Values estimated by a neural network for real and hypothetical materials

ML-hybrid DFT (HSE06) run on NaSi8Ge22MoSe32 (Cm) finished: estimated band gap = 0.82 eV